Estimates, from a fitted model

# ML-estimated Debye temperature θ_D [K]; ML-estimated mean atomic volume [Å³ per atom]; ML-estimated highest Γ-point phonon frequency [cm-1]; ML-estimated energy of formation [eV/atom]; ML-estimated total thermal conductivity [W/(m K)]
Eu1 Ru2 Si2 (#139) = 309 17.37 410 -0.81 17.4
In1 Pd2 Sc1 = 269 17.22 210 -0.87 25.0
S13 Ta6 = 245 19.54 400 -1.16 12.8
PrIr6Si6 = 368 15.04 490 -0.82 13.3
S4 Sr1 Y2 = 316 24.1 330 -2.44 2.23
Ba1 In2 Ni2 = 202 22.9 210 -0.31 16.4
Fe2.64Ge0.4Sn0.6Te2 = 208 19.85 290 -0.15 3.29
Ga0.9In0.1Al2P3 (#9) = 472 20.6 450 -0.68 17.0